Estimated by a model fitted to DFT

| Formula | Theory | Remark | Work of separation (WoS) [J m-2] |
|---|---|---|---|
| Pm-3m HoHg (111)/Pm-3m YbIn (111) interface | surrogate r2SCAN+rVV10 | - | 2.64 |
| Fm-3m Al (110)/I-42d ZnGeP2 (101) interface | surrogate r2SCAN+rVV10 | this method failed a lab check: work of separation | 1.38 |